formula  space group  method  remark  result
AlN/InxAl1−xN (x = 0.375) interface on a (0001) Al0.0625Ga0.9375N substrate  -  ML-HSE06 + spin-orbit coupling  this method failed a lab check  valence-band offset (first layer minus the second layer) -0.61 eV
Ba3Fe6SiO14  P21  ML-r2SCAN+U  -  bulk modulus B 77 GPa